# Predictions of a model fitted to DFT for materials that may not exist (not simulated directly)

amorphous Al–Si–B–O–N (24.5 at.% Al, 9.3 at.% Si, 8.5 at.% B, 36.9 at.% O and 20.8 at.% N) was studied in ML-r2SCAN+rVV10 (remark: a learned potential made the glass), where its energy of formation equals -2.3 eV atom⁻¹.
Within ML-r2SCAN, quasi-harmonic to first order, Lu2HgO4 in P-3m1 is found to have a r2SCAN-calculated average linear thermal expansivity at T = 300 K of 7 ×10⁻⁶ K⁻¹.
Within ML-r2SCAN+rVV10, a (010)-oriented surface of InAl2Sb3 in Cc (from the bulk band edges) is found to have a valence band maximum below the vacuum level of 5.0 eV.
a film of Li(110) on YF3(001) was studied in ML-r2SCAN+rVV10 (remark: this method failed a lab check), where its ideal work of separation (W_sep) equals 0.9 J/m^2.
Within ML-r2SCAN+rVV10 with HSE06 band edges, K2S(110) [Fm-3m]/AuBr(001) [P42/ncm] is found to have a valence-band offset (K2S minus AuBr) of 0.5 eV.
PdCd2In in P63/mmc was studied in ML-r2SCAN, where its K0 equals 86 GPa.
Within ML-r2SCAN+rVV10, the InCl3 homobilayer (remark: this method failed a lab check) is found to have an interfacial work of separation of 0.17 J/m^2.
Within ML-r2SCAN+rVV10, Nb2TaAu in P63/mmc is found to have a shear elastic modulus of 63 GPa.
Within ML-r2SCAN+rVV10 with HSE06 band edges, the PtSi(100) [Pnma]/CaZrO3(001) [Pnma] interface (remark: this method failed a lab check) is found to have a barrier height ΦBn of 1.6 eV.
Within ML-r2SCAN+rVV10 with HSE06 band edges, Ba3As14(001) [P21/c]/ZnSe(110) [F-43m] is found to have a valence-band offset (Ba3As14 minus ZnSe) of 0.1 eV.
Within ML-r2SCAN with HSE06 band edges, a Mg_Al center in Al2CO5 in P-1 (remark: further charges may be stable) is found to have an acceptor level (0/-) above Ev of 1.7 eV.
Within ML-HSEsol, Mg4TeS3 in Pmn21 is found to have a formation enthalpy of -1.4 eV atom⁻¹.
Within an ML model of a dielectric-dependent hybrid + SOC, the junction between LaInO3 and Ba0.5Sr0.5HfO3, (001) orientation, at the in-plane lattice constant of LaInO3 (remark: this method failed a lab check) is found to have a valence-band offset (LaInO3 minus Ba0.5Sr0.5HfO3) of 0.6 eV.
Within ML-PBEsol, the (10-10) surface of Ru7Ga3 in P63mc is found to have a γ_surf of 2.2 J/m^2.
Within ML-r2SCAN, BaZn6Cd6As10 in R3 (at 300 K) is found to have a lattice contribution to thermal conductivity in the isotopically pure limit of 1.1 W/m-K.
Within an ML model of a learned potential, amorphous GaSiTe (atomic ratio Ga:Si:Te = 29:39:32) is found to have a density ρ of 4.5 g/cc.
Mn3Ru2O10 in P42/mnm was studied in ML-HSE06, where its estimated VBM–CBM gap equals 0.7 eV.
InAl2TiO6 in P63/m was studied in ML-r2SCAN+U, where its shear elastic modulus equals 69 GPa.
BaTiTe6 in P3112 was studied in ML-r2SCAN+rVV10, where its shear elastic modulus equals 14 GPa.
Within ML-HSE06, a V_O center in Y4SeO5 in C2/m (remark: further charges may be stable) is found to have a donor level (+/0) above Ev of 2.6 eV.
Within ML-r2SCAN, Ga2GeO4 in Ama2 is found to have an average electron effective mass of 1.1 m₀.
Within ML-r2SCAN, a (10-14)-oriented surface of TaV2C2 in R-3m is found to have a work function Φ of 4.0 eV.
Within ML-r2SCAN, the amorphous SiO2–largely disordered GaV interface (remark: a learned potential made the glass) is found to have an unrelaxed work of separation of 0.4 J/m^2.
Within ML-r2SCAN+rVV10, Rb2RuCl2F4 in C2/m is found to have an average electron effective mass of 33 m₀.